| crystal | symmetry | case | method | remark | result |
|---|---|---|---|---|---|
| CsKLiAg2F7 | P4/mmm | - | ML-r2SCAN meta-GGA | without LO-TO splitting | highest zone-center phonon frequency 459 cm⁻¹ |
| hexagonal Y$_3$Ti$_3$Rh$_9$Si$_2$(11$\bar{2}$1) surface | P$\bar{6}$2m | - | ML-DFT (PBEsol) | - | surface energy 2.03 J/m² |
| CsFeO2 | R-3c | (01-12) surface | ML-r2SCAN meta-GGA | - | ionization potential 3.20 eV |
| cubic Zn$_3$BeTe$_4$ | P$\bar{4}$3m | Ti substituting for Zn | ML-r2SCAN+rVV10 with HSE06 band edges | further charges may be stable | transition level above valence band (0/-1) 2.14 eV |